Surrogate-model predictions

compound & symmetry & system & method & remark & result \\
\hline
α-GaN & - & complex of a single N interstitial and the Na interstitial at nearest-neighbour separation & surrogate HSE06 & - & complex binding energy, N_i(+1) + Na_i(+1) → N_i–Na_i(+2) -0.38 eV \\
wurtzite AlN & - & Ba_Al-Ti_Al complex & ML-predicted HSE06 & - & binding energy of the pair in charge state +1 0.52 eV \\
monoclinic ZrO2 & - & first-neighbour pair formed by Ga at a site normally held by Zr and the O_i defect & ML-HSE06 & - & charge-conserving binding energy for Ga_Zr(-1) + O_i(0) → Ga_Zr–O_i(-1) 0.44 eV \\
HfO2 & - & Co in interstitial configuration, q = +1, monoclinic & ML-predicted r2SCAN & - & migration barrier 2.96 eV \\
α-SnO & P4/nmm & complex of tungsten at a tin site and zirconium in place of one tin atom & ML-HSE06 & - & neutral binding energy 0.08 eV \\
SiC & - & interstitial Nb [0], 4H & estimated HSE06 & - & activation energy for migration 2.17 eV \\
anatase (TiO2) & - & Y on the Ti sublattice paired with an interstitial Be atom at nearest-neighbour distance & ML-HSE06 & shallow levels aren't counted & (+2/+1) level measured from the valence band maximum 0.78 eV \\
beta-Si3N4 & P63/m & Mn_i interstitial beside a C interstitial & estimated HSE06 & - & pair binding energy (C_i(0) + Mn_i(0) → C_i–Mn_i(0)) 2.45 eV \\